# A fitted model's guesses for real and hypothetical materials

Task: estimate the ML-r2SCAN result for Ba2 H1 O6 Tc1 [#225].
Answer: conduction-band effective mass 1.32 m_e

Task: estimate the ML-r2SCAN result for Zr7TiAs12Ru14 [Im-3m].
Answer: elastic shear modulus 93 GPa

Q: What does ML-r2SCAN+rVV10 give for Ba1 S2 Sn2 Te1 [#164]?
A: The heat of formation is -0.99 eV atom⁻¹.

Q: What does ML-r2SCAN+rVV10 give for Dy5Ta2O12 [C2/m] (remark: 4f levels left out)?
A: The predicted electronic band gap is 0.53 eV.

Task: estimate the ML-HSE06 result for a Te monovacancy in Bi2 Mg1 Te5 Zn1 [#36] (remark: further charges may be stable).
Answer: donor level (0/+) above E$_v$ 0.84 eV

Task: estimate the ML-r2SCAN+rVV10 result for amorphous Co91Ca9 oxide (remark: a learned potential made the glass).
Answer: elastic modulus 103 GPa

Task: estimate the ML-r2SCAN result for a neutral N monovacancy in N16 Nb5 Ti11 [#187] (N-rich).
Answer: defect formation enthalpy ΔH$_f$ 1.60 eV

Q: What does ML-r2SCAN give for Al2 Cu5 Ni1 Se6 [#115]?
A: The heat of formation is -0.45 eV atom⁻¹.

Q: What does ML-r2SCAN+U and HSE06 give for NiVO(PO4)2 [Pnma]?
A: The static dielectric constant ε$_0$ is 8.9.

Q: What does ML-r2SCAN give for Au2 Ir3 O1 Os3 Rh1 [#166]?
A: The Drude plasma energy ħΩ_p is 5.57 eV.

Task: estimate the ML-RPBE result for the (101) surface plane of Ga4 Tb1 Ti2 [#139].
Answer: E$_{ads}$(H) from RPBE -0.33 eV

Q: What does ML-r2SCAN give for Al1 Hf1 V1 [#139]?
A: The predicted electronic band gap is 0.00 eV.

Task: estimate the ML-r2SCAN result for a neutral F monovacancy in Ca2 F12 Ti1 Zr1 [#14] (F-rich).
Answer: defect formation enthalpy ΔH$_f$ 5.01 eV

Task: estimate the ML-r2SCAN+rVV10 result for amorphous Si$_{33}$Te$_{21}$Se$_{46}$ (at.%) (remark: a learned potential made the glass).
Answer: density 3.60 g/cm3

Task: estimate the ML-HSE06+SOC result for the In$_{0.3125}$Ga$_{0.6875}$As–In$_{0.25}$Al$_{0.4375}$Ga$_{0.3125}$As heterointerface on GaAs(001) (remark: this method failed a lab check).
Answer: valence-band edge of the first layer above that of the second layer 0.27 eV

Q: What does ML-r2SCAN give for dilute-limit Nb incorporation in fcc copper?
A: The E$_{sol}$ relative to the pure solute element is 1.32 eV.